| Compound | Space group | Case | Functional | Upper cut-off frequency enclosing 50% of the integrated spectral thermal conductivity κ(ω) [cm-1] |
|---|---|---|---|---|
| Cu2GeO7P2 | #74 | 300 K | ML-r2SCAN | 53.7 |
| La2O4Pt | #227 | 300 K | ML-r2SCAN+U | 48.0 |
| Ba2Na2S3 | #1 | 300 K | ML-r2SCAN | 32.5 |
| CuS2SbSn2 | #119 | 300 K | ML-r2SCAN | 32.9 |
| Ag3CsCuF12 | #14 | 300 K | ML-r2SCAN | 33.1 |
| V2MoSnO6 | P1 | at 300 K | ML-r2SCAN+U | 58.0 |
| GePtTe | #198 | 300 K | ML-r2SCAN | 54.1 |
| BaBe2P2 | #164 | 300 K | ML-r2SCAN+rVV10 | 77.1 |
| Cd2SnGeSb4 | I-4 | at 300 K | ML-r2SCAN | 23.5 |
| Mg14ZnCuO16 | Pmmm | at 300 K | ML-r2SCAN+U | 76.5 |
| GeO4Ti | #109 | 300 K | ML-r2SCAN+U | 102 |
| NaGa5S8 | P-4 | at 300 K | ML-r2SCAN+rVV10 | 43.1 |